{"formula": "HoPdSe (101)", "sg": "Pnma", "xc": "ML-RPBE", "E_ads(S) from RPBE [eV]": -1.64}
{"formula": "ML MoSi2N4 contacted by NbC (100)", "xc": "ML-r²SCAN+rVV10 with HSE06 band edges", "remark": "this method failed a lab check", "electron injection barrier [eV]": 0.05}
{"formula": "Fm-3m YN(100) on Pc Ag2ZnSiS4(010)", "xc": "ML-r²SCAN+rVV10", "remark": "this method failed a lab check", "ideal work of separation (W_sep) [J/m^2]": 0.80}
{"formula": "amorphous Ti67Ta18Se15 oxide", "xc": "ML-r2SCAN", "remark": "a learned potential made the glass", "formation energy [eV atom⁻¹]": -2.57}
{"formula": "RhBi2/AlGaN2 (0001) stack", "xc": "ML-r2SCAN", "interfacial energy per unit area (γ_int) [J/m^2]": 1.70}
{"formula": "amorphous Ge25Si10Te65 (at.%)", "xc": "ML-r²SCAN+D3", "remark": "a learned potential made the glass", "estimated bandgap without tail states [eV]": 0.99}
{"formula": "amorphous SiO2/HfO2 with an oxide layer of 75% Ti and 25% Sr", "xc": "ML-r2SCAN", "remark": "a learned potential made the glass; this method failed a lab check; the HfO2 is largely crystalline", "threshold-voltage change (ΔV_TH) [V]": -0.395}
{"formula": "La10Al3Cd3SeS22", "sg": "P63", "xc": "ML-r2SCAN", "effective mass of holes [m_0]": 5.6}
{"formula": "Ag(Hf) alloy at 500 K", "xc": "ML-r2SCAN", "Gibbs energy of GB segregation [eV]": -0.10}
{"formula": "PtSn/GaAs (110) stack", "xc": "ML-r2SCAN", "interfacial energy per unit area (γ_int) [J/m^2]": 0.84}
{"formula": "Rb2HgO2", "sg": "I4/mmm", "case": "(101) surface, from the bulk band edges", "xc": "ML-r2SCAN", "ionization potential (IP) [eV]": 3.23}
{"formula": "GaSb2Te2S3", "sg": "P21/c", "xc": "ML-r2SCAN", "rigidity modulus [GPa]": 9.2}
{"formula": "YbB2Ir4Pd3", "sg": "P4/nmm", "case": "(100) surface", "xc": "ML-r2SCAN", "surface energy σ [J/m^2]": 1.99}
{"formula": "V6Zn2H3O20F9", "sg": "I4/m", "xc": "ML-r²SCAN+U+rVV10", "bulk modulus [GPa]": 38.5}
{"formula": "Fe81W8Hf8Ni3 glass (at.%)", "xc": "ML-r2SCAN", "remark": "a learned potential made the glass", "formation energy [eV atom⁻¹]": 0.15}
{"formula": "LaGe/6H-SiC (000-1) stack", "xc": "ML-r²SCAN with HSE06 band edges", "remark": "this method failed a lab check", "electron injection barrier [eV]": 1.99}